Estimates, from a fitted model

# ML-estimated Poisson coefficient; ML-estimated formation enthalpy [eV/atom]; ML-estimated atomic volume Ω [Å³/atom]; ML-estimated thermal conductivity [W m⁻¹ K⁻¹]; ML-estimated shear modulus [GPa]
K6Ca2Cl4O11 is 0.28 -1.43 17.92 1.2 13.9
Re2Bi4O13 is 0.21 -1.50 13.93 1.8 41.8
Mn2GaB2 is 0.20 -0.35 9.61 12 94
YLu3Al12C12 is 0.17 -0.51 12.32 8 125
MgFe3S4 is 0.31 -0.78 17.51 3.1 29.7
MgAl2 (space group Fd-3m) is 0.30 -0.04 18.72 130 28.2
SrCa4Co2N4 is 0.28 -0.81 18.63 2.7 36.6
NbW2 is 0.33 0.00 16.82 67 101